Surrogate-model predictions

With surrogate HSE, we obtain for the H–Mn complex (H_{i}–Mn_{i}) in β-SiC (remark: shallow levels aren't counted) a transition level above valence band (+2/+1) of 0.98 eV.
With ML-estimated HSE, we obtain for the Al–Cu complex (Al_{Hf}–Cu_{i}) in m-HfO2 (remark: shallow levels aren't counted) a transition level above valence band (0/-2) of 5.15 eV.